Machine-learning estimates, not calculations

surrogate HSE06 predicts that S on C's site next to interstitial Mn in diamond (C) (remark: shallow levels aren't counted) has a +4/+3 level below the conduction band minimum of 5.14 eV. ML-HSE06 gives Ge in place of one Si atom next to a Ta_Si substitution in beta-Si3N4 in P63/m a charge-conserving binding energy for Ge_Si(-2) + Ta_Si(-1) → Ge_Si–Ta_Si(-3) of 0.07 eV. ML-predicted HSE06 predicts that a Ga atom occupying an O site paired with La substituting for Al in θ-Al2O3 has an energy gain upon Ga_O(+3) + La_Al(0) → Ga_O–La_Al(+3) of 1.25 eV. estimated HSE06 gives the Al_Cu-Zn_Cu pair in cuprite Cu2O an energy released by the reaction Al_Cu(0) + Zn_Cu(0) → Al_Cu–Zn_Cu(0) of 0.22 eV. ML-predicted r2SCAN gives interstitial Te atoms in charge state 0 in ZrSiO4 in I41/amd (zircon-type) a migration barrier of 0.25 eV. estimated HSE06 predicts that a C_In substitution next to Si replacing an O atom in cubic In2O3 has a complex binding energy with E_F at mid-gap of 2.06 eV. ML-predicted HSE06 predicts that a Cr atom at an interstitial site beside Ca substituting for Ga in wurtzite GaN in P63mc (remark: shallow levels aren't counted) has a distance of the +2/+1 level below the conduction band of 2.03 eV. ML-predicted HSE06 gives Ag on Si's site next to Mg on Si's site in c-Si a pair binding energy (Ag_Si(0) + Mg_Si(-1) → Ag_Si–Mg_Si(-1)) of 1.93 eV. estimated HSE06 predicts that Al_i^-1 in Si2N2O (orthorhombic) has a migration barrier of 1.42 eV. surrogate HSE06 predicts that a Mg_Al substitution paired with manganese on the aluminum site in wurtzite AlN has a binding energy (attraction positive) for Mg_Al(-1) + Mn_Al(+1) → Mg_Al–Mn_Al(0) of 0.68 eV. surrogate HSE06 predicts that the Li_i defect as a nearest neighbour of the Mo interstitial in 2H-MoS2 in P63/mmc has a binding energy associated with Li_i(+1) + Mo_i(+2) → Li_i–Mo_i(+3) of -0.68 eV. ML-predicted r2SCAN predicts that the Cd_Au-V_Au pair in fcc Au has an activation energy for migration of 0.92 eV.